{"compound": "V7RuCa12O32", "space_group": "P1", "system": "(010) surface plane, from the bulk band edges", "method": "ML-r2SCAN", "ionization potential (IP) [eV]": 5.97}
{"compound": "FeSr2F6", "space_group": "P2_1/c", "system": "(10-2) surface plane, from the bulk band edges", "method": "ML-HSE06", "ionization potential (IP) [eV]": 5.36}